Predictions of a model fitted to DFT for known or invented materials (not calculations)

[ML-r²SCANh] Ba2ZnReO6 [Fm-3m]: electronic permittivity = 5.3
[ML-r2SCAN meta-GGA] AlMg2InS4 [Pmn21]: electronic permittivity by r2SCAN = 5.1
[ML-r²SCANh] Na2Zn4W4GeO16F6 [P-1]: electronic permittivity = 3.5
[ML-HSE06 hybrid DFT] C14H8BaI4N4O4 [P-1]: electronic permittivity = 3.4
[ML-r2SCAN meta-GGA] phoenicochroite (lead chromate oxide): electronic permittivity by r2SCAN = 4.8
[ML-r2SCAN meta-GGA] Cs3Al3OSe4S [P-1]: electronic permittivity by r2SCAN = 3.4
[ML-HSE06 hybrid DFT] Ca2ThGa2As2O12 [R3]: electronic permittivity = 3.8
[ML-HSE06 hybrid DFT] K4Ca3CeAgCl15 [Fm-3]: electronic permittivity = 2.7
[ML-r2SCAN meta-GGA] ZrO(SO3) [Pnma]: electronic permittivity = 3.7
[ML-r2SCAN meta-GGA] MgInAlF6 [P312]: electronic permittivity = 2.3
[ML-r2SCAN meta-GGA] Y3MnO6 [P-1]: electronic permittivity = 4.4
[ML-HSE06 hybrid DFT] SrDy4ZnGeO10 [P212121]: electronic permittivity = 3.7
[ML-r2SCAN meta-GGA] SrSnS2 [P21/c]: electronic permittivity by r2SCAN = 7.2
[ML-r2SCAN meta-GGA] CsK3Rb2Pa2F16 [P42/mnm]: electronic permittivity = 2.0
[ML-HSE06 hybrid DFT] K4Y3ScS8 [R-3m]: electronic permittivity = 4.5
[ML-HSE06 hybrid DFT] GeBr2 [P-3m1]: electronic permittivity = 5.5